# Properties predicted by machine learning for materials that may not exist (not simulated directly)

crystal, symmetry, system, method, remark, result
film of Cu₃Au (111) on Y₂Si₂O₇ (110), -, -, ML-r2SCAN+rVV10 with HSE06 band edges, -, electron barrier 2.74 eV
amorphous Si₀.₆₂B₀.₂₆P₀.₁₂O₁.₉₃, -, -, ML-r2SCAN+rVV10, a learned potential made the glass, density 2.15 g/cm³
ZrO2, P21/c, Cl on O's site, ML-HSE06 hybrid DFT, further charges may be stable, transition level above valence band (+1/0) 4.91 eV
AsBePSi, I2₁2₁2₁, "Be interstitial (Beᵢ), in the growth that favours it most", ML-r2SCAN with HSE06 band edges, further charges may be stable, formation energy with Fermi level in mid gap 2.36 eV
CuBe2GaTe4, Pmn21, interstitial H, "an ML model of the study of a defect (r2SCAN+rVV10, against HSE06's band edges)", further charges may be stable, "defect's formation energy in mid-gap, under the growth that favours it 1.67 eV"
amorphous Ga₃₃Sb₂₂Se₄₅, -, -, ML-r2SCAN meta-GGA, a learned potential made the glass, static dielectric constant 18.2
CdMg₂S₂Te, Cmc2₁, -, ML-r2SCAN+rVV10, -, mean electron effective mass 0.231 electron masses
MoP₄Si₂, P6₃/mmc, -, ML-r2SCAN meta-GGA, -, formation energy -0.36 eV per atom
amorphous Fe₇₆P₁₀Te₁₄, -, -, ML-r2SCAN meta-GGA, a learned potential made the glass, density 7.24 g/cm³
AgBe6Au11O24, Cm, -, ML-HSE06 hybrid DFT, -, estimated band gap 1.72 eV
amorphous P₀.₆₄Si₀.₂₇Ca₀.₀₉O₂.₂₃, -, -, ML-r2SCAN+rVV10, a learned potential made the glass, density 2.49 g/cm³
film of Ni (001) on Sr-terminated SrMoO₃ (001), -, -, ML-r2SCAN+rVV10, this method failed a lab check, work of separation 1.63 J/m²